# Predictions of a model fitted to DFT for materials that may not exist

We ran an ML model of a dielectric-dependent hybrid + SOC on the interface of β-Al1.5In0.25Ga0.25O3 with β-(Al0.375Ga0.625)2O3 grown on β-Al0.5Ga1.5O3(010) (remark: this method failed a lab check) and found that its hole barrier from the first layer into the second is -0.2 eV.

We ran an ML model of a dielectric-dependent hybrid + SOC on the interface of β-(Al0.75In0.25)2O3 with β-Al0.75In0.5Ga0.75O3 grown on β-Al0.25In0.5Ga1.25O3(−201) (remark: this method failed a lab check) and found that its hole barrier from the first layer into the second is -0.3 eV.

When the interface of LaGa0.5Lu0.5O3 with KNb0.75Sb0.25O3 grown on Sr0.5Pb0.5TiO3(001) is calculated with an ML model of a dielectric-dependent hybrid + SOC (remark: this method failed a lab check), the hole barrier from the first layer into the second is 0.5 eV.

We ran an ML model of a dielectric-dependent hybrid + SOC on the interface of KTaO3 with SrZrO3 grown on YLuO3(001) (remark: this method failed a lab check) and found that its hole barrier from the first layer into the second is 0.4 eV.

When the interface of SrHf0.5Sn0.5O3 with Sr0.5Pb0.5Hf0.75Ge0.25O3 grown on GdScO3(001) is calculated with an ML model of a dielectric-dependent hybrid + SOC (remark: this method failed a lab check), the hole barrier from the first layer into the second is -1.4 eV.

We ran an ML model of a dielectric-dependent hybrid + SOC on the interface of KTa0.75Nb0.25O3 with CaZrO3 grown on KTaO3(001) (remark: this method failed a lab check) and found that its hole barrier from the first layer into the second is 0.3 eV.

We ran an ML model of a dielectric-dependent hybrid + SOC on the interface of Sr0.5Pb0.5SnO3 with LaScO3 grown on BiSc0.75In0.25O3(001) (remark: this method failed a lab check) and found that its hole barrier from the first layer into the second is 0.5 eV.

When SrHfO3/KTa0.25Sb0.75O3 on KNbO3(001) is calculated with an ML model of a dielectric-dependent hybrid + SOC (remark: this method failed a lab check), the hole barrier from the first layer into the second is 0.2 eV.